# Estimates from a network trained on simulations for possibly hypothetical materials (not calculations)

LuZr$_{2}$TaO$_{8}$ (C2, No. 5) by ML-DFT-r2SCAN → E$_{form}$ -3.63 eV/atom
CdTe (cadmium(II) telluride) (P6$_{3}$mc, No. 186) by ML-r²SCAN+rVV10 → average linear thermal expansivity at T = 300 K 4.3 ×10⁻⁶ K⁻¹
stack of two NbI$_{3}$ monolayers by ML-r²SCAN+rVV10 (remark: this method failed a lab check) → interfacial work of separation 0.230 J/m2
P63/mmc C(0001) on R-3m Th3N4(0001) by ML-r²SCAN+rVV10 with HSE06 band edges (remark: this method failed a lab check) → Schottky barrier Φ$_{n}$ 1.84 eV
CuAu5Zn6 (Immm), Au and Zn on each other's sites, charge: 0 by ML-DFT-r2SCAN → E$_{f}$ (close antisite pair) 0.02 eV
quartz-type aluminum orthoarsenate, Si substitutional on O by ML-r²SCAN with HSE06 band edges (remark: further charges may be stable) → ε(0/+) − E$_{v}$ 3.52 eV
PdLa6O15 (P1) by ML-r²SCAN+U → shear modulus 45.3 GPa
Ir$_{3}$Ta$_{2}$Nb$_{4}$ (Imm2, No. 44) by ML-DFT-r2SCAN → electron-phonon resistivity at 300 K 38.7 μΩ·cm
Fe$_{4}$NiPd$_{3}$ (C2/m, No. 12), (20$\bar{1}$) slab by ML-DFT-r2SCAN → work function φ 4.52 eV
C$_{20}$H$_{30}$N$_{2}$O$_{6}$P$_{2}$ (P$\bar{1}$, No. 2) by ML-r²SCAN+rVV10 → shear modulus 5.9 GPa
CoSiSe3 (P-31m) by ML-r²SCAN+rVV10 → B$_{0}$ 40.1 GPa
amorphous Si-Hf-P-O (cation ratio Si:Hf:P = 69:23:8) by ML-DFT-r2SCAN (remark: a learned potential made the glass) → static dielectric constant 5.61